{"formula": "β-Ga1.25Al0.75O3/β-In0.5Al1.5O3 heterojunction grown on β-Al0.5Ga1.5O3(−201)", "xc": "an ML model of a dielectric-dependent hybrid with spin–orbit coupling", "remark": "this method failed a lab check", "hole barrier from β-Al0.75Ga1.25O3 into β-Al1.5In0.5O3 [eV]": -0.11}
{"formula": "SbCl5 (antimony(V) chloride)", "sg": "P-1", "xc": "ML-r2SCAN+rVV10", "predicted band-gap energy [eV]": 2.14}
{"formula": "ZrS3 monolayer contacted by AuAl2(111)", "xc": "ML-r2SCAN+rVV10 with HSE06 band edges", "remark": "this method failed a lab check", "n-SBH [eV]": 0.18}
{"formula": "Bi24CuSe7Te48", "sg": "Cm", "xc": "ML-r2SCAN+rVV10", "bulk modulus B [GPa]": 25.4}
{"formula": "LaLuO3/K0.5Ag0.5TaO3 on SrGeO3(001)", "xc": "an ML model of a dielectric-dependent hybrid with spin–orbit coupling", "remark": "this method failed a lab check", "electron barrier from LaLuO3 into K0.5Ag0.5TaO3 [eV]": -3.19}
{"formula": "CoRhIn(110) surface", "sg": "Cmcm", "xc": "ML-DFT (r2SCAN)", "γ_surf [J/m^2]": 1.42}
{"formula": "Rb3Cu5O4", "sg": "P-1", "xc": "ML-DFT (r2SCAN)", "E_form [eV atom⁻¹]": -0.94}
{"formula": "CdNb2O2F8", "sg": "P-1", "xc": "ML-r2SCAN+rVV10", "effective mass of holes [mₑ]": 10.0}
{"formula": "YSi2 (yttrium disilicide)", "sg": "I41/amd", "case": "(101) face", "xc": "ML-DFT (r2SCAN)", "γ_surf [J/m^2]": 0.82}
{"formula": "La2CdZnPt2O9", "sg": "P21/c", "xc": "ML-hybrid DFT (HSE06)", "static εr": 17.0}
{"formula": "CaFeO3 (calcium ferrate(IV))", "sg": "P-1", "xc": "ML-r2SCAN+U and HSE06", "ε_inf": 5.00}
{"formula": "Cs2Sc(SeO4)2·6H2O(010) surface", "sg": "P21/c", "case": "from the bulk band edges", "xc": "ML-r2SCAN+U", "ionization potential (IP) [eV]": 6.22}
{"formula": "amorphous SiO2/HfO2 interface modified by an oxide layer of 75 at.% Te and 25 at.% Sm on a cation basis", "xc": "ML-DFT (r2SCAN)", "remark": "a learned potential made the glass; this method failed a lab check; the HfO2 is largely crystalline", "threshold voltage shift ΔVth [V]": -0.700}
{"formula": "TaMoRe2", "sg": "Fm-3m", "case": "(221) surface", "xc": "ML-DFT (r2SCAN)", "γ_surf [J/m^2]": 3.36}
{"formula": "Mg3AlTe4", "sg": "R-3m", "xc": "ML-DFT (r2SCAN)", "predicted band-gap energy [eV]": 0.00}
{"formula": "Nb6NiLa(211) surface", "sg": "Pm-3", "xc": "ML-DFT (r2SCAN)", "γ_surf [J/m^2]": 1.69}